Neural-network predictions for known or invented materials (not simulated directly)

SrLu2O4 (Cmcm), O migration by the interstitial mechanism, charge: -2, path: the easiest by ML-HSE06 on a learned potential's paths => migration barrier 0.39 eV